Surrogate-model predictions

## monoclinic hafnium oxide (space group P2$_{1}$/c), Mg dopant on a Hf site complexed with a Li dopant on a Hf site ($\mathrm{Mg_{Hf}}$–$\mathrm{Li_{Hf}}$)
ML-HSE06 results
association energy (($\mathrm{Li_{Hf}}$–$\mathrm{Mg_{Hf}}$)[0] from $\mathrm{Li_{Hf}}$[0] + $\mathrm{Mg_{Hf}}$[0], energy cost of separating the pair): 1.12 eV

## θ-alumina (space group C2/m), W dopant on an Al site complexed with a Ga dopant on an Al site ($\mathrm{W_{Al}}$–$\mathrm{Ga_{Al}}$)
estimated HSE06 results
association energy (($\mathrm{Ga_{Al}}$–$\mathrm{W_{Al}}$)[+] from $\mathrm{Ga_{Al}}$[0] + $\mathrm{W_{Al}}$[+], energy cost of separating the pair): -0.07 eV